Estimated by a model fitted to DFT

a Pd (001)/lithiophosphate-structured Li₃PO₄ (110) stack was studied in ML-r2SCAN+rVV10 (remark: this method failed a lab check: a work of adhesion's change between two substrates), where its work of separation equals 0.63 J/m².